# Properties predicted by machine learning

Calculations on a dilute solid solution of tellurium in Ta in Im-3m with ML-r²SCAN yield a solution energy relative to the elemental solute of 0.18 eV.

With ML-r²SCAN, we obtain for Nb in Au at 700 K a grain-boundary segregation free energy ΔG_seg of -0.19 eV.

With ML-r²SCAN+rVV10, we obtain for ordered Mg0.2Zn0.8O in Imm2 a shear modulus of 43.0 GPa.

Calculations on Mg7Ag2Y3 in R-3m with ML-r²SCAN yield a resistivity ρ at 300 K of 26.3 micro-ohm cm.

Calculations on UAlH5N6O4F4 in P21 with ML-HSE06 yield a predicted band-gap energy of 3.68 eV.

With ML-PBEsol, we obtain for AuTm in Pm-3m a formation energy of -0.89 eV/atom.

With ML-r²SCAN+rVV10, we obtain for the Nb2C (100)/Ba2BiSbO6 (10-14) interface, coincidence cell 2 (remark: this method failed a lab check) a work of separation W_sep of 3.20 J/m^2.

With ML-r²SCAN+rVV10, we obtain for I41/amd ZrSiO4(110) on Im-3m Nb(110) (remark: this method failed a lab check) a work of separation W_sep of 2.21 J/m^2.

With ML-HSE06, we obtain for a MoTaSr2O6(103) slab in I4/m (from the bulk band edges) an E_vac − E_VBM of 4.25 eV.

With ML-r²SCAN+rVV10 with HSE06 band edges, we obtain for I41md TaAs(001) on P212121 BeO2H2(101) (remark: this method failed a lab check) an n-type SBH of 2.00 eV.

With ML-r²SCAN, we obtain for amorphous La66Si17Ti17 oxide (remark: a learned potential made the glass) a formation energy E_f of -3.46 eV/atom.

Calculations on amorphous SiO2/HfO2 with an oxide layer of 50% Ce and 50% Tm, at 10.9×10¹⁴ cations/cm² with ML-r²SCAN (remark: a learned potential made the glass; this method failed a lab check; the HfO2 is largely crystalline) yield a Vth shift of -0.381 V.